Machine-learning estimates for known or invented materials

| formula | functional | remark | valence band offset (first layer relative to the second layer) [eV] |
|---|---|---|---|
| interface of β-AlGaO3 with β-Al0.25In0.25Ga1.5O3, strained to β-Al1.25In0.5Ga0.25O3 (−201) | an ML model of a dielectric-dependent hybrid + spin-orbit coupling | this method failed a lab check | -0.27 |
| interface of BiScO3 with SrHf0.75Ti0.25O3, strained to PbZr0.25Ti0.75O3 (001) | an ML model of a dielectric-dependent hybrid + spin-orbit coupling | this method failed a lab check | 1.16 |
| interface of β-Al1.25In0.25Ga0.5O3 with β-Al1.25In0.5Ga0.25O3, strained to β-Ga2O3 (−201) | an ML model of a dielectric-dependent hybrid + spin-orbit coupling | this method failed a lab check | -0.25 |
| interface of PbSnO3 with BaHf0.25Sn0.75O3, strained to Ba0.5Pb0.5SnO3 (001) | an ML model of a dielectric-dependent hybrid + spin-orbit coupling | this method failed a lab check | 0.91 |
| interface of BiScO3 with KNbO3, strained to BiInO3 (001) | an ML model of a dielectric-dependent hybrid + spin-orbit coupling | this method failed a lab check | 0.33 |
| interface of β-Al1.25Ga0.75O3 with β-Al0.75Ga1.25O3, strained to β-AlIn0.5Ga0.5O3 (010) | an ML model of a dielectric-dependent hybrid + spin-orbit coupling | this method failed a lab check | -0.10 |
| BiGaO3/PbHf0.5Sn0.5O3 on SrSnO3(001) | an ML model of a dielectric-dependent hybrid + spin-orbit coupling | this method failed a lab check | 0.13 |
| interface of β-Al0.75In0.25GaO3 with β-Al1.25Ga0.75O3, strained to β-Al0.5Ga1.5O3 (010) | an ML model of a dielectric-dependent hybrid + spin-orbit coupling | this method failed a lab check | 0.10 |
| interface of NaTa0.25Nb0.75O3 with NaTa0.5Nb0.5O3, strained to La0.5Y0.5ScO3 (001) | an ML model of a dielectric-dependent hybrid + spin-orbit coupling | this method failed a lab check | 0.09 |
| interface of β-Al0.5In0.25Ga1.25O3 with β-In0.5Ga1.5O3, strained to β-Ga2O3 (−201) | an ML model of a dielectric-dependent hybrid + spin-orbit coupling | this method failed a lab check | -0.17 |
| interface of Ba0.5Pb0.5Hf0.75Ti0.25O3 with NaNbO3, strained to SrTiO3 (001) | an ML model of a dielectric-dependent hybrid + spin-orbit coupling | this method failed a lab check | 0.86 |
| interface of AgNbO3 with Ba0.5Sr0.5TiO3, strained to KTa0.75Sb0.25O3 (001) | an ML model of a dielectric-dependent hybrid + spin-orbit coupling | this method failed a lab check | 0.46 |
| β-Al0.75In0.25GaO3/β-Al0.5Ga1.5O3 on β-AlIn0.25Ga0.75O3(001) | an ML model of a dielectric-dependent hybrid + spin-orbit coupling | this method failed a lab check | -0.05 |
| interface of SrTi0.25Ge0.75O3 with SrSnO3, strained to AgTaO3 (001) | an ML model of a dielectric-dependent hybrid + spin-orbit coupling | this method failed a lab check | 0.90 |
| interface of BiGaO3 with PbTiO3, strained to Y0.5Bi0.5GaO3 (001) | an ML model of a dielectric-dependent hybrid + spin-orbit coupling | this method failed a lab check | -0.27 |
| interface of AgTa0.25Nb0.75O3 with BiScO3, strained to PbTiO3 (001) | an ML model of a dielectric-dependent hybrid + spin-orbit coupling | this method failed a lab check | -0.11 |
| interface of β-Al0.75Ga1.25O3 with β-ScInO3, strained to β-Al0.25Ga1.75O3 (010) | an ML model of a dielectric-dependent hybrid + spin-orbit coupling | this method failed a lab check | -0.28 |
| interface of LaLuO3 with Ba0.5Pb0.5ZrO3, strained to Ba0.5Pb0.5SnO3 (001) | an ML model of a dielectric-dependent hybrid + spin-orbit coupling | this method failed a lab check | -0.12 |
| interface of Sr0.5Pb0.5SnO3 with La0.5Y0.5ScO3, strained to LaYO3 (001) | an ML model of a dielectric-dependent hybrid + spin-orbit coupling | this method failed a lab check | 0.36 |
| interface of SrSn0.75Ti0.25O3 with LaSc0.5Y0.5O3, strained to CaTiO3 (001) | an ML model of a dielectric-dependent hybrid + spin-orbit coupling | this method failed a lab check | -0.61 |
| interface of β-AlIn0.25Ga0.75O3 with β-Al1.5In0.5O3, strained to β-Ga2O3 (001) | an ML model of a dielectric-dependent hybrid + spin-orbit coupling | this method failed a lab check | 0.12 |
| interface of β-Al0.25In0.25Ga1.5O3 with β-Al1.25Ga0.75O3, strained to β-Al0.75In0.5Ga0.75O3 (010) | an ML model of a dielectric-dependent hybrid + spin-orbit coupling | this method failed a lab check | 0.08 |
| interface of PbSnO3 with Ba0.5Sr0.5ZrO3, strained to KTaO3 (001) | an ML model of a dielectric-dependent hybrid + spin-orbit coupling | this method failed a lab check | 0.85 |
| β-Al0.5Ga1.5O3/β-Al1.25In0.25Ga0.5O3 on β-Al1.25Ga0.75O3(001) | an ML model of a dielectric-dependent hybrid + spin-orbit coupling | this method failed a lab check | 0.16 |
| interface of CaZr0.5Ge0.5O3 with LaScO3, strained to Sr0.5Ca0.5SnO3 (001) | an ML model of a dielectric-dependent hybrid + spin-orbit coupling | this method failed a lab check | -0.53 |
| β-Al0.75Ga1.25O3/β-In0.25Ga1.75O3 on β-Al0.75Ga1.25O3(001) | an ML model of a dielectric-dependent hybrid + spin-orbit coupling | this method failed a lab check | -0.12 |
| interface of K0.5Na0.5TaO3 with AgTaO3, strained to BaZr0.25Ti0.75O3 (001) | an ML model of a dielectric-dependent hybrid + spin-orbit coupling | this method failed a lab check | -0.56 |
| β-Al0.5In0.5GaO3/β-In0.25Ga1.75O3 on β-Al0.25In0.25Ga1.5O3(010) | an ML model of a dielectric-dependent hybrid + spin-orbit coupling | this method failed a lab check | 0.23 |
| PbZr0.25Sn0.75O3/SrZrO3 on LaLu0.75Y0.25O3(001) | an ML model of a dielectric-dependent hybrid + spin-orbit coupling | this method failed a lab check | 0.88 |
| interface of β-AlIn0.25Ga0.75O3 with β-Al0.25In0.5Ga1.25O3, strained to β-Al0.5Ga1.5O3 (010) | an ML model of a dielectric-dependent hybrid + spin-orbit coupling | this method failed a lab check | -0.24 |
| interface of BaTi0.5Ge0.5O3 with NaTaO3, strained to KNbO3 (001) | an ML model of a dielectric-dependent hybrid + spin-orbit coupling | this method failed a lab check | 0.27 |
| CaZr0.5Hf0.5O3/BaTi0.25Ge0.75O3 on PbHfO3(001) | an ML model of a dielectric-dependent hybrid + spin-orbit coupling | this method failed a lab check | -0.62 |